Surrogate-model predictions (not simulated directly):

SrGa2Nb2O9 (space group Pmm2, orthorhombic)
functional: ML-r2SCAN
ε∞ (r2SCAN): 4.43

a-Si25.2B6.3Al3.3Ba2.2O54.8N8.2
functional: ML-r2SCAN+rVV10
remark: a learned potential made the glass
mass density: 2.55 g/cm^3